To the reader: each result here is what a machine-learned model estimates the named functional would give, not a calculation or measurement. Some random noise has been added.

Estimated relaxed work of adhesion for the Fe(110)/NiGe(011) (MnP structure) boundary decorated with H at 12.2 atoms per nm² (remark: this method has passed no lab check, and failed one on pairs that react) (ML-estimated r2SCAN+rVV10): 1.9 J/m2.
The ML-estimated r2SCAN number for the bulk-to-interface segregation energy of a single Sn atom replacing Si at the interface of Si(001) with an overlayer of CuSe2 (relaxed from COD 4105298) (remark: an idealized interface) is -0.32 eV.
For reference, the ML-estimated r2SCAN+rVV10 interfacial work of separation for the RuAl(110)/rock salt-type VC(110) interface after the addition of F at a coverage of 1/2 ML (remark: this method has passed no lab check, and failed one on pairs that react) is 2.3 J/m2.
The entry for a complex of substitutional Zr on the Mo site and a vacancy left by a missing S atom at nearest-neighbour separation in bulk 2H-MoS2 records the ML-estimated HSE06 pair binding strength (energy by which the neutral pair lies below its separate neutral constituents) as 1.27 eV.
The ML-estimated r2SCAN+rVV10 functional places the work of separation after relaxation for Cu(111)/WSi2(001) (molybdenum disilicide structure) with C at 0.60 monolayer coverage between film and substrate (remark: this method has passed no lab check, and failed one on pairs that react) at 1.7 J/m2.
ML-estimated r2SCAN | P on a host lattice site at the interface of Si(110) with an overlayer of Ti (remark: an idealized interface) | interfacial segregation energy (energy at the preferred interface site, taking the semiconductor interior as zero) | -1.7 eV
Next is the Ti2N (relaxed from COD 1100031)/SiGe(001) heterointerface hosting Zn on the Si sublattice (remark: an idealized interface), where ML-estimated r2SCAN puts the interfacial dopant segregation energy at -1.0 eV.
Q: What is the ML-estimated HSE06 pair binding energy (energy of the isolated neutral defects minus that of the neutral pair) for Pt at an interstitial site adjacent to substitutional Fe on the Ge site in Ge (Fd-3m)? A: 1.59 eV.
Applied to an interface between Sc2Pt (relaxed from COD 2106085) and Si(001) containing interstitial Pt (remark: an idealized interface), ML-estimated r2SCAN gives the interfacial dopant segregation energy as -3.4 eV.
We consider the interface between Cu(111) and TaN-ended ε-TaN-type TaN(11-21) containing P at a dose of 4.3e14 cm^-2 (remark: this method has passed no lab check, and failed one on pairs that react), for which the ML-estimated r2SCAN+rVV10 relaxed work of separation (impurity left on the energetically preferred surface) is 2.6 J/m².
ML-estimated HSE06 trap binding energy (last interstitial only, all species neutral, positive if trapped) for a single H interstitial attached to a single SeV defect in germanium: 2.1 eV.
Modelling Cl at an interstitial site paired with Hf at an interstitial site at nearest-neighbour distance in hexagonal La2O3 with ML-estimated HSE06, one finds that the binding energy (separated minus paired, all defects neutral) is 3.8 eV.
Modelling the Ru(0001)/B-ended HfB2(0001) (aluminium diboride structure) boundary decorated with a sheet density of 5.0e14 O atoms per cm² (remark: this method has passed no lab check, and failed one on pairs that react) with ML-estimated r2SCAN+rVV10, one finds that the relaxed work of adhesion is about 2.6 J/m².
Result for a substitutional B atom at the Y2C/Si(001) interface (remark: an idealized interface), ML-estimated r2SCAN level, segregation energy (dopant energy at the best interface site minus that inside the semiconductor): -0.75 eV.
The ML-estimated r2SCAN value of the segregation energy (energy change on moving the dopant from inside the semiconductor to its most stable interface site) for the Sc interstitial at the Si(110) face beneath a layer of FeB4 (remark: an idealized interface) is -1.73 eV.
